Machine-learning estimates, not calculations

compound, symmetry, case, functional, binding energy when E_F lies at the conduction band's bottom [eV]
4H-SiC, P63mc, S_C substitutional defect and a single Au atom replacing Si side by side, ML-HSE06, 2.78